Estimates for ideal, clean interfaces

Formula & Method & Remark & Work of separation [J/m²] \\
\hline
tetragonal Mo3B2 (100)/hexagonal CrSi2 (10-10) interface & surrogate r2SCAN+rVV10 & this method failed a lab check: work of separation & 5.58 \\
cubic PtSn2 (111)/rhombohedral Ni3S2 (01-12) interface & surrogate r2SCAN+rVV10 & - & 1.99 \\